{"formula": "SrInBi", "sg": "Pnma", "case": "(100) surface", "xc": "ML-r2SCAN+rVV10", "WF [eV]": 2.82}
{"formula": "Al2SrGe2(10-10) surface", "sg": "P-3m1", "xc": "ML-r2SCAN", "WF [eV]": 2.33}
{"formula": "Fe5Bi3O", "sg": "I4/mcm", "case": "(112) surface", "xc": "ML-r2SCAN+rVV10", "WF [eV]": 4.16}
{"formula": "CoSc2Si2(110) surface", "sg": "C2/m", "xc": "ML-r2SCAN", "WF [eV]": 3.32}